These calculated values have been blurred a little, so none is exact

S on O's site next to Zn on Ga's site in monoclinic Ga2O3 was studied in approximate HSE06 (remark: S_O–Zn_Ga(+5) can rearrange into a lower defect; S_O–Zn_Ga(+5) has rearranged away from the named sites; S_O–Zn_Ga(+5) may not be converged; the host may rearrange around S_O–Zn_Ga(+5)), where its thermodynamic charge transition level (+5/+3) from the valence band equals 1.27 eV.

Substitutional lanthanum on the hafnium sublattice next to lanthanum replacing a hafnium atom in HfZrO4 (space group Pc) (an ordered alloy) was studied in approximate HSE06 (remark: the host may rearrange around La_Hf–La_Hf(0); La_Hf–La_Hf(-2) can rearrange into a lower defect; La_Hf–La_Hf can rearrange into a lower defect), where its transition level above valence band (0/-2) equals 0.63 eV.

A nearest-neighbor pair of strontium on the zirconium site and lanthanum on the zirconium site in monoclinic ZrO2 (space group P21/c) was studied in approximate HSE06 (remark: the host may rearrange around La_Zr–Sr_Zr(-1)), where its -1/-3 charge-state transition energy above the VBM equals 1.93 eV.